Sr2LaTaSb4 [Pmn21] by ML-r²SCAN => highest longitudinal phonon frequency at gamma 197 cm-1
orthorhombic CaH₃₂C₂₂S₂O₁₁ [Cmc2₁] by ML-r²SCAN => highest longitudinal phonon frequency at gamma 3428 cm-1
cubic GaTmF₆ [Fm-3m] by ML-r²SCAN => highest longitudinal phonon frequency at gamma 653 cm-1
tetragonal lead tetrafluoride [I4/mmm] by ML-r²SCAN+rVV10 => highest longitudinal phonon frequency at gamma 642 cm-1
monoclinic C₂S₃ [C2/m] by ML-r²SCAN+rVV10 => highest longitudinal phonon frequency at gamma 1255 cm-1
triclinic Fe₂GeO₃ [P-1] by ML-r²SCAN+U => highest longitudinal phonon frequency at gamma 676 cm-1
HfZrSnS6 [P1] by ML-r²SCAN => highest longitudinal phonon frequency at gamma 368 cm-1
rhombohedral Mo₂NiLiO₆ [R3] by ML-r²SCAN+U => highest longitudinal phonon frequency at gamma 740 cm-1
Tl3SbO3 [P213] by ML-r²SCAN+rVV10 => highest longitudinal phonon frequency at gamma 654 cm-1
triclinic yttrium oxyorthogermanate [P-1] by ML-r²SCAN => highest longitudinal phonon frequency at gamma 835 cm-1
orthorhombic MnLi₂Cl₄ [Pbam] by ML-r²SCAN+U => highest longitudinal phonon frequency at gamma 362 cm-1
orthorhombic Ca(NH₃)CO₃ [Pna2₁] by ML-r²SCAN+rVV10 => highest longitudinal phonon frequency at gamma 3621 cm-1
CaMo2O5(SeO3)2 [P-1] by ML-r²SCAN => highest longitudinal phonon frequency at gamma 1006 cm-1
orthorhombic calcium diselenite [Pbcn] by ML-r²SCAN => highest longitudinal phonon frequency at gamma 915 cm-1
triclinic Ge₃H₂C₃S [P-1] by ML-r²SCAN => highest longitudinal phonon frequency at gamma 2919 cm-1
hexagonal calcium telluride [P6₄22] by ML-r²SCAN+rVV10 => highest longitudinal phonon frequency at gamma 231 cm-1